Output of a DFT surrogate for possibly hypothetical materials.

Calculations on monoclinic cesium lead oxide Cs4PbO3 in P2_1 with ML-r2SCAN yield an E_form of -1.3 eV atom⁻¹. Calculations on S migration by the vacancy mechanism in HfS2 in P-3m1 (charge: -2, path: the easiest) with ML-r²SCAN+U+rVV10 on a learned potential's paths yield a migration energy barrier of 1.7 eV. With ML-r²SCAN with HSE06 band edges, we obtain for a Ni4B3/AlAs(001) Schottky junction (remark: this method failed a lab check) an electron Schottky barrier of 0.9 eV. Calculations on orthorhombic strontium gallium aluminum sulfide Sr2GaAlS5 in Cmc2_1 with ML-r2SCAN yield an electron band mass of 0.5 m₀. With ML-r²SCAN+rVV10 with HSE06 band edges, we obtain for a P4_2/mnm IrO2(100) contact on P-4m2 Si3Ge(112) [diamond structure (110)] (remark: this method failed a lab check) an electron Schottky barrier of 0.6 eV. With ML-r2SCAN, we obtain for trigonal potassium sodium tin fluoride KNaSnF6 in P-31c an electron band mass of 0.8 m₀. With ML-r²SCAN+rVV10, we obtain for a-AgTeSe (atomic ratio Ag:Te:Se = 24:4:72) (remark: a learned potential made the glass) a mass per unit volume of 5.7 g cm⁻³. Calculations on the (011) monoclinic radium yttrium silver oxide RaYAgO3 surface in P2_1/m (from the bulk band edges) with ML-HSE06 yield a VBM depth below vacuum of 4.0 eV. With ML-r²SCAN+rVV10, we obtain for a-SiBC:H (21 at.% Si, 4 at.% B, 57 at.% C and 18 at.% H, 2.695 g/cm3) (remark: a learned potential made the glass) a modulus of elasticity of 270 GPa. With ML-r2SCAN, we obtain for the (001) surface of Bi2SbTeICl8 in P2 a VBM depth below vacuum of 7.1 eV. With ML-r2SCAN, we obtain for a Pt3Si/Ge(110) Schottky junction an interface energy of 0.0 J m-2. With ML-r²SCAN+rVV10, we obtain for a-La–Ta–Ti–O (24.3 at.% La, 6.5 at.% Ta, 5.4 at.% Ti and 63.7 at.% O) (remark: a learned potential made the glass) an energy of formation of -3.6 eV atom⁻¹. Calculations on P vacancy (V_P) diffusion in monoclinic CaO8P2Th in P2_1 (ion charge: 3, path: the easiest) with ML-r²SCAN on a learned potential's paths yield a migration energy barrier of 2.2 eV. With ML-r²SCAN with HSE06's shift, we obtain for amorphous Ba41Cu35Mo24 oxide (remark: a learned potential made the glass; this method failed a lab check) a predicted E_g (Tauc) of 3.9 eV. With ML-PBEsol with spin–orbit coupling, we obtain for WMn2 in Fd-3m a resistivity ρ at 300 K of 127 μΩ-cm. With ML-r²SCAN+rVV10, we obtain for a-SiTe (atomic ratio Si:Te = 54:46) (remark: a learned potential made the glass) a mass per unit volume of 4.0 g cm⁻³.